These calculated values have been blurred a little, so none is exact.

Note on vanadium hopping between interstitial positions in rhombohedral TaLiO3 (net charge +5) (remark: The lowest form's or the saddle's largest moves, in the smaller cell and then in HSE06, add up to over 0.8 Å, so HSE06's value is less sure): ΔEm for 3D migration with approximate HSE06 is 3.2 eV.
Going by approximate HSE06, the energy barrier for migration within the (0 0 1) plane for migration of the Fe(Al)–V(Al) pair in wurtzite AlN (triply negative, unpaired electrons: 5) should be about 2.57 eV.
Within the approximate r2SCAN with HSE06 band edges approximation, the electron injection barrier for a RuAl/Si(001) Schottky junction (remark: this method failed its lab check) takes the value about 0.83 eV.
For a P antisite on the In site (PIn) in ZB InP, the approximate r2SCAN (+/0) level relative to the valence band maximum is about 0.82 eV.
With the approximate r2SCAN functional, the (3-/5-) level relative to the valence band maximum for a W dopant on a Hf site neighboring H at an interstitial site (W(Hf)–H(i)) in monoclinic ZrHfO4 (Pc, alloy in an ordered configuration) (remark: some electrons of W_Hf–H_i(-3) may be the host's own; some electrons of W_Hf–H_i(-5) may be the host's own; W_Hf–H_i(-5) may not be converged; the host may rearrange around W_Hf–H_i(-5)) works out to 4.70 eV.
Approximate HSE06 | a Cl dopant on an O site neighboring a La dopant on an Al site (ClO–LaAl) in alpha-Al2O3 (remark: Cl_O–La_Al(-1) has rearranged away from the named sites; the host may rearrange around Cl_O–La_Al(-1)) | (+/-) level's depth below the conduction band minimum | about 0.33 eV
If approximate r2SCAN+rVV10 with HSE06 band edges is used for 1L-GeI2/1L-MoS2, the resulting barrier height for electrons going from MoS2 to GeI2 is about 0.7 eV.
The short answer is that the approximate r2SCAN lowest energy found relative to the nearest-neighbour configuration for defects 4.35 Å apart in charge state 0 for a Si antisite on the C site neighboring a Si antisite on the C site (SiC–SiC) in 4H-SiC is 0.19 eV.
Evaluating the ΔEm for 3D migration for O hopping between interstitial positions in rock-salt ZrN with approximate r2SCAN gives 2.13 eV.
At the approximate HSE06+SOC level, the barrier height for electrons going from ZnSe0.8125Te0.1875 to Zn0.75Mg0.25Se for the junction between ZnSeTe (Te content 18.75%) and ZnMgSe (Zn content 75%) on GaAs(001) is about -0.1 eV.
In approximate r2SCAN+rVV10 with HSE06 band edges, the barrier height for holes going from HgI2 to InSe associated with InSe on HgI2 (remark: this method failed a lab check: barrier for holes) is 0.33 eV.
Result for vacancy-mediated vanadium diffusion on the Ir sublattice in fcc Ir, approximate r2SCAN level, activation energy for diffusion (Ea): about 4.86 eV.
